Surrogate-model predictions

{"formula": "bixbyite Y2O3", "case": "As_O–V_O complex carrying total charge +3", "xc": "surrogate HSE06", "activation energy for migration [eV]": 2.11}
{"formula": "silicon", "case": "N interstitial and the Si vacancy side by side", "xc": "ML-predicted HSE06", "neutral-state association energy [eV]": 2.83}